Estimated by a model fitted to DFT

1. B2 HoMg(100)/α-Al(100) interface: ML-r2SCAN+rVV10 work of separation 2.42 J/m²
2. cubic NbN(100)/tetragonal BaTe₂(101) interface: ML-r2SCAN+rVV10 (remark: this method failed a lab check: work of separation) work of separation 1.05 J/m²